Q: What does ML-r2SCAN+rVV10 give for a-As–Sb–Se (4 at.% As, 27 at.% Sb and 69 at.% Se) (remark: a learned potential made the glass)?
A: The density ρ is 5.0 g cm⁻³.

Task: estimate the ML-r²SCAN result for a single Ca ↔ Sn site swap in orthorhombic CaSnO3 (charge: 0).
Answer: antisite pair formation energy (nearby sites) 2.5 eV

Q: What does ML-r²SCAN give for crystalline Ru3Bi on amorphous HfO2 with 7 O/nm² between them (remark: a learned potential made the glass)?
A: The unrelaxed interfacial separation energy per unit area is 1.9 J/m^2.

Task: estimate the ML-r2SCAN+rVV10 result for MnP-structured NiGe (011) with a CuZn (110) overlayer (remark: this method failed a lab check).
Answer: work of separation 2.3 J/m^2

Task: estimate the ML-G0W0 with spin-orbit coupling result for ZnFe2GeN4 [No. 36].
Answer: predicted band gap 2.0 eV

Q: What does ML-r²SCAN give for Co2(OH)3Br [C2/m]?
A: The bulk modulus B_0 is 54 GPa.

Task: estimate the ML-r2SCAN+U result for Ca8Zn2Mo4AsO27 [No. 1] (remark: without LO-TO splitting).
Answer: highest phonon wavenumber at q = 0 (without LO–TO splitting) 919 1/cm

Q: What does ML-r2SCAN+D3 give for a-Ge–Si–Sb–Se–S (28 at.% Ge, 7 at.% Si, 7 at.% Sb, 37 at.% Se and 21 at.% S) (remark: a learned potential made the glass)?
A: The ΔE_f is -0.2 eV atom⁻¹.